Estimates, from a fitted model

Columns: ML-estimated formation enthalpy [eV per atom]; ML-estimated coefficient of linear thermal expansion [10⁻⁶/K]
YBrO | -3.3, 17.5
GdIO | -3.0, 16.5
Sn3As0.2N3.8 | 0.00, 7.0
In6V6Yb | -0.14, 11.5
Ti0.934Nb0.152Al0.8226In0.0914 | -0.38, 10.4
Cu2Na | 0.04, 24.7
Sn0.0997Ge0.8973Se | -0.29, 14.3
BrF | -0.58, 45.7
CaCd2 | -0.32, 22.2
Cd12Nb | 0.01, 23.9
O4Sc2Zn | -3.3, 8.0
GeS6Sb2 | -0.30, 15.0
BiCoNb | -0.05, 10.5
F5Fe | -1.7, 28.0
BiH2NaO5Si | -1.9, 15.4
Yb6Zn23 | -0.31, 19.4
Be4S | -0.36, 9.6
AuMg4 | -0.29, 21.7
SbInTe3 | -0.24, 17.7
Gd2NiO5Pt | -2.5, 10.1
H6K3Y | -0.41, 24.1
IPS | -0.18, 25.6
Au3Zr | -0.55, 12.1
KLiO | -1.6, 26.7